# ML estimates for materials that may not exist (not first-principles results)

[ML-r2SCAN meta-GGA] a-Fe40Ir37B23 (remark: a learned potential made the glass): mean coordination number (MCN) = 12